Estimates, from a fitted model

# ML-estimated atomic volume [Å³]; ML-estimated bulk modulus [GPa]
LaH₆S₂NO₉ 10.5 34.7
Te₃W₂Se₄F₅.₂₈Cl₂.₇₂O₂ 22 19.8
Pb2.05Sn0.95O4 16.5 56
PrCuSb3 25 66
Fe₆HfP₆ 12.3 184
PbRhSm 22 99
SnFe₂Te₄ 26 28.5
Mo₂YO₉ 16.1 45.8
Cu₂Ca₄BaO₄ 18.7 64
BaH₂K₆SO₄ 21 25.7
Pt₂GaAl₈La₂Sr₂ 22 77
PtCuCs₂O₄ 20 36.3
C₆H₂SiBrCl₂ 17.2 9.0
FeTeMoHO7 12.9 49.1
Al₄LaSm 22 76
ScIr3 15.0 248
Cu₃Hf₁₆H₁₀N₇O₃ 11.2 179
Ir₆La₄O₁₉ 12.7 169
K₁.₄Na₀.₆CaV₂O₇ 15.6 43.0
SrNaP 26 41.7
Fe₂SrI₂O₇F₂ 14.7 63
IrTbSr₂Cl₆ 26 39.8
hexagonal Na₂KGe₁₂B₃O₃₀ (P6/mcc) 12.6 85
Ce₂Si₂Ir₅ 17.2 163
triclinic Zr₃H₅Cu₂S₂N₃ (P1̄) 12.1 69
Br6CsMnZn 35 11.7
C₆H₄Cl₅LiOTe₂ 17.7 10.6
Al₇Rh₃Ce 16.3 127
TiAsS 16.7 106
W₃Ni₂La₁₀O₂₆ 13.5 139
ZrCa₃F₁₀ 12.7 74
Ga3As2H26Se8N10 12.7 17.3